# ML estimates for materials that may not exist

Crystal & Space group & Theory & Density of states effective mass of holes [mₑ] \\
\hline
K3GeIrI8 & Pmn21 & ML-r2SCAN+rVV10 & 4.8 \\
ZrTeS$_{4}$ & C2/m & ML-r2SCAN+rVV10 & 0.86 \\
C$_{24}$H$_{28}$I$_{2}$N$_{4}$Pd & P-1 & ML-r2SCAN+rVV10 & 11.6 \\
Pu(OH)Cl & P6$_{3}$mc & ML-r2SCAN meta-GGA & 13.9 \\